Estimates for ideal, clean interfaces

the Cr$_{2}$AlC(10$\bar{1}$0)/Pa(110) interface was studied in ML-predicted r2SCAN+rVV10, where its work of separation equals 3.47 J/m2.
the Sr$_{3}$SiO$_{5}$(100)/AlInN$_{2}$(110) [wurtzite (10-10)] interface was studied in ML-predicted r2SCAN+rVV10, where its work of separation equals 1.56 J/m2.
the TaSb$_{2}$(10$\bar{1}$)/monoclinic MoO$_{2}$(010) interface was studied in ML-predicted r2SCAN+rVV10, where its work of separation equals 0.7 J/m2.
Within ML-predicted r2SCAN+rVV10, Pm-3m CuAu3(111) on Pm-3m ZrRh3(111) is found to have a work of separation of 3.7 J/m2.
Within ML-predicted r2SCAN+rVV10, the TiC(100)/AlSb(100) interface (remark: this method failed a lab check: work of separation) is found to have a work of separation of 1.32 J/m2.
the Nb$_{6}$C$_{5}$(11$\bar{1}$)/CuSe$_{2}$(010) interface was studied in ML-predicted r2SCAN+rVV10, where its work of separation equals 3.09 J/m2.
the ZnO(11$\bar{2}$0)–Na(110) interface was studied in ML-predicted r2SCAN+rVV10 (remark: this method failed a lab check: a work of adhesion's change between two substrates), where its work of separation equals 0.89 J/m2.
the V$_{2}$AlC(0001)/W$_{2}$C(010) interface was studied in ML-predicted r2SCAN+rVV10, where its work of separation equals 5.47 J/m2.
Within ML-predicted r2SCAN+rVV10, R-3 CaPdF6(01-12) on P3121 GaPO4(10-10) is found to have a work of separation of 0.7 J/m2.
Within ML-predicted r2SCAN+rVV10, P4/nmm ZrSiS(001) on Pm-3m YAg(100) is found to have a work of separation of 2.53 J/m2.
Within ML-predicted r2SCAN+rVV10, the ZrTe$_{5}$(010)/Hf$_{5}$Ge$_{3}$(0001) interface is found to have a work of separation of 1.8 J/m2.
the PdCoO$_{2}$(0001)/Fe$_{2}$B(211) interface was studied in ML-predicted r2SCAN+rVV10, where its work of separation equals 4.94 J/m2.